ML-DFT (r2SCAN) gives hexagonal Y$_{2}$PtAs$_{2}$ (P6$_{3}$mc, hexagonal) a bulk over shear modulus of 2.18.
ML-DFT (r2SCAN) gives triclinic AlZrO$_{4}$ (P-1, triclinic) a bulk over shear modulus of 2.23.
ML-DFT (r2SCAN) gives Sr2IrGaC (P4/mmm) a bulk over shear modulus of 1.81.
ML-DFT (r2SCAN) predicts that tetragonal FePt$_{6}$Pd (P4/mmm, tetragonal) has a bulk over shear modulus of 3.08.
ML-r2SCAN+U gives Sc3TiO6 (P-1) a bulk over shear modulus of 2.38.
ML-r2SCAN+rVV10 predicts that ZnC2Se2O6F6 (C2/c) has a bulk over shear modulus of 1.76.
ML-DFT (r2SCAN) gives orthorhombic GdAuAs$_{2}$ (Cmce, orthorhombic) a bulk over shear modulus of 2.05.
ML-DFT (r2SCAN) predicts that Gd15Ta2Nb3Cu6 (Amm2) has a bulk over shear modulus of 2.40.
ML-DFT (r2SCAN) gives orthorhombic Na$_{6}$Ir$_{2}$Pd$_{2}$F$_{21}$ (Cmc2$_{1}$, orthorhombic) a bulk over shear modulus of 2.30.
ML-r2SCAN+U predicts that cubic Rb$_{2}$Ni$_{2}$F$_{7}$ (Fd-3m, cubic) has a bulk over shear modulus of 2.02.
ML-DFT (r2SCAN) predicts that Sr7H12F2 (I-4m2) has a bulk over shear modulus of 1.47.
ML-DFT (r2SCAN) predicts that tetragonal Sc$_{2}$Pd$_{5}$GaB$_{2}$ (P4/mbm, tetragonal) has a bulk over shear modulus of 3.13.
ML-DFT (r2SCAN) gives hexagonal Ga$_{5}$Ir$_{4}$Ru (P6$_{3}$/mmc, hexagonal) a bulk over shear modulus of 2.72.
ML-DFT (r2SCAN) predicts that orthorhombic Ca$_{2}$Au$_{4}$Zn$_{5}$ (Fmmm, orthorhombic) has a bulk over shear modulus of 2.67.
ML-DFT (r2SCAN) predicts that orthorhombic ZrNi$_{5}$B$_{2}$ (Immm, orthorhombic) has a bulk over shear modulus of 2.03.
ML-DFT (r2SCAN) gives Hf6Sc3IrPd2Rh6 (P3m1) a bulk over shear modulus of 3.95.
ML-DFT (r2SCAN) predicts that tetragonal ThSc$_{4}$Si$_{4}$Ir$_{5}$ (P4/mmm, tetragonal) has a bulk over shear modulus of 1.84.
ML-DFT (r2SCAN) predicts that cubic LaCuNi$_{2}$Au$_{2}$ (P2$_{1}$3, cubic) has a bulk over shear modulus of 3.44.
ML-DFT (r2SCAN) gives CaGeH6 (Fm-3m) a bulk over shear modulus of 1.83.
ML-DFT (r2SCAN) gives hexagonal Sc$_{3}$RhIn$_{2}$ (P-6m2, hexagonal) a bulk over shear modulus of 2.24.
ML-DFT (r2SCAN) gives orthorhombic Cu$_{2}$HfTeO$_{6}$ (Pnn2, orthorhombic) a bulk over shear modulus of 2.08.
ML-DFT (r2SCAN) predicts that rhombohedral Co$_{2}$MnN$_{3}$ (R3m, rhombohedral) has a bulk over shear modulus of 2.59.
ML-DFT (r2SCAN) predicts that Ba2Sr4Ni2As3Pd (Amm2) has a bulk over shear modulus of 1.93.
ML-DFT (r2SCAN) predicts that tetragonal ordered Ca$_{2}$Sb$_{0.5}$P$_{0.5}$ (P4/mmm, tetragonal) has a bulk over shear modulus of 1.66.
ML-DFT (r2SCAN) predicts that rhombohedral BaBi$_{2}$S$_{4}$ (R-3m, rhombohedral) has a bulk over shear modulus of 1.89.
ML-DFT (r2SCAN) predicts that monoclinic Ca$_{2}$ZnGe$_{2}$ (C2/m, monoclinic) has a bulk over shear modulus of 1.37.
ML-DFT (r2SCAN) predicts that Pr2SnO5 (Pnma) has a bulk over shear modulus of 2.20.
ML-DFT (r2SCAN) gives monoclinic Y$_{3}$N$_{4}$Si$_{2}$ (C2/m, monoclinic) a bulk over shear modulus of 1.62.
ML-DFT (r2SCAN) predicts that orthorhombic MgSc$_{13}$Fe$_{4}$P$_{10}$C$_{4}$ (Cmm2, orthorhombic) has a bulk over shear modulus of 1.51.
ML-DFT (r2SCAN) predicts that tetragonal Y$_{4}$ZrP$_{5}$ (I4/mmm, tetragonal) has a bulk over shear modulus of 1.42.
ML-DFT (r2SCAN) predicts that monoclinic HfMg$_{3}$Ga (P2$_{1}$/m, monoclinic) has a bulk over shear modulus of 1.80.
ML-r2SCAN+rVV10 predicts that monoclinic TlAuPSe$_{2}$S (C2/m, monoclinic) has a bulk over shear modulus of 2.85.